# Output of a DFT surrogate for materials that may not exist (not simulated directly)

According to ML-r²SCAN, the (1 1 0) facet of ZrVRe in Cmcm, no. 63 has a surface formation energy of 2.9 J/m2.